Estimates, from a fitted model

Columns: ML-estimated volume per atom [Å³]; ML-estimated Debye temperature θ_D [K]
InNi2Tm6 = 24.2 210
Mn4SiTeO7F2 = 12.69 410
Ni5S4Br2O12 = 14.02 350
GaHf6Ba3K3F36 = 14.73 250
Na3H5P4O14 = 11.27 410
CuLiPO4 = 10.32 520
CuK2I4 = 39.6 110
ReTe6Cl6 = 30.4 150